ML-DFT-r2SCAN gives RhW2Mo (F-43m) a shear modulus of 113 GPa.
ML-DFT-r2SCAN gives Ba2YRhO6 (Immm) a shear modulus of 71 GPa.
ML-DFT-r2SCAN gives TaNb3V4O16 (Pc) a shear modulus of 90 GPa.
ML-r²SCAN+D4 predicts that Ga2SiTe3 (C2/m) has a shear modulus of 13 GPa.
ML-r²SCAN+U predicts that LiMgScO3 (R3m) has a shear modulus of 83 GPa.
ML-DFT-r2SCAN gives In4Pd3Cu (P4/mmm) a shear modulus of 30 GPa.
ML-DFT-r2SCAN predicts that Ga2O (Imma) has a shear modulus of 30 GPa.
ML-r²SCAN+rVV10 predicts that Y5NIn4 (Immm) has a shear modulus of 37 GPa.